To the reader: each result here is what a machine-learned model estimates the named functional would give, not a calculation or measurement. Some random noise has been added.

With ML-r2SCAN+rVV10, the work of adhesion (energy per area to part the interface into relaxed surfaces, leaving the impurity where the energy is lower) for the Pt(001)/sinoite-type Si2N2O(110) stack with F at a coverage of 0.38 ML between the layers (remark: this method failed its lab check) is 1.4 J/m².
Going by ML-HSE06, the binding energy (separated minus paired, all defects neutral) for an interstitial Cu atom taken up by an empty O lattice site in monoclinic ZrO2 should be 1.44 eV.
According to ML-r2SCAN, the best-site segregation energy for one P atom in place of a host Si atom at the plane of contact between Na and Si(110) (remark: an idealized interface) equals -1.69 eV.
The interstitial-to-cluster binding energy that ML-HSE06 assigns to the Pt interstitial attached to a cluster of four In substituted next to a vacancy in silicon (remark: all defects neutral) is 1.60 eV.
For a system consisting of the first-neighbour pair formed by the Cu-on-Ga substitution and a single Cl interstitial in GaAs (F-43m), the ML-HSE06 pair stabilization energy (energy saved by combining two neutral defects into a neutral complex) is about 0.92 eV.
The ML-r2SCAN result for the energy of segregation (dopant at the optimal interface site minus dopant in the semiconductor) of an extra O atom between lattice sites sitting between the Cr film and the Ge(111) surface (remark: an idealized interface) is -1.3 eV.
ML-HSE06 predicts the pair binding energy (neutral charge states, negative if unbound) for Li substituting for Zn directly beside a single Fe atom replacing Zn in zinc-blende ZnS to be about 3.6 eV.
Turning to the PtGe/Si(001) interface with N on a host lattice site (remark: an idealized interface), the ML-r2SCAN segregation energy (best interface site versus semiconductor bulk, negative values favour pile-up) amounts to -2.32 eV.
The ML-r2SCAN+rVV10 result for the work of separation after relaxation of V(110) on rutile-type TiO2(100) with Al impurities at 8.6e14 cm⁻² trapped beneath the film (remark: this method failed a lab check: a work of adhesion's change between two substrates) is 1.8 J/m².
For a system consisting of RhSi on SiGe(001) with the B_i defect at the interface (remark: an idealized interface), the ML-r2SCAN interface segregation energy (referenced to the dopant inside the semiconductor, negative if the best interface site attracts it) is -3.4 eV.
ML-r2SCAN | an interstitial Mn atom at the interface of Si(111) with an overlayer of Y (remark: an idealized interface) | interfacial segregation energy | -1.1 eV
The ML-r2SCAN+rVV10 value of the relaxed adhesion energy (work per area to split the interface, minimized over which surface keeps the impurity) for Rh(111) on β-gallia-type Ga2O3(010) with a sheet density of 3.6e14 N atoms per cm² trapped beneath the film (remark: this method failed a lab check: a work of adhesion's change between two substrates) is 1.3 J/m2.
The short answer is that the ML-r2SCAN segregation energy (best interface site versus semiconductor bulk, negative values favour pile-up) for one Zn atom in place of a host Si atom at the interface of Si(001) with an overlayer of Nb (remark: an idealized interface) is -2.4 eV.
As for interstitial Ti sitting between the Cd film and the Si(001) surface (remark: an idealized interface), the segregation energy (energy change on moving the dopant from inside the semiconductor to its most stable interface site) with ML-r2SCAN comes out at -1.1 eV.
Here the defect-pair binding energy for one H atom in an interstitial position and interstitial Pd in adjacent positions in the Ge (Fd-3m) lattice (remark: all defects neutral) is given by ML-HSE06 as 1.10 eV.
Going by ML-HSE06, the binding energy (energy released when two neutral defects form a neutral pair) for the nearest-neighbour configuration of Zn occupying one Cd site and Nb at an interstitial site in CdTe should be 0.39 eV.
The ML-r2SCAN result for the interface segregation energy (referenced to the dopant inside the semiconductor, negative if the best interface site attracts it) of Ga occupying one Si site where NbPt2 meets Si(110) (remark: an idealized interface) is -1.16 eV.
Our ML-HSE06 estimate of the defect-pair binding energy for the first-neighbour pair formed by one vanadium atom in place of a host Ge atom and interstitial Ni in germanium (remark: all defects neutral) is 1.01 eV.
